AlCuScSe3 (Cmcm, No. 63) was studied in ML-r2SCAN, where its bare plasma frequency ω_pl equals 2.3 eV.
Within ML-r2SCAN, Au2Ba6Pt (P63/m, No. 176) is found to have a bare plasma frequency ω_pl of 1.7 eV.
CaHo2Te3 (P-3m1, No. 164) was studied in ML-r2SCAN, where its bare plasma frequency ω_pl equals 3.4 eV.
Ni9Al2Sn (P4/mmm) was studied in ML-r2SCAN, where its bare plasma frequency ω_pl equals 3.1 eV.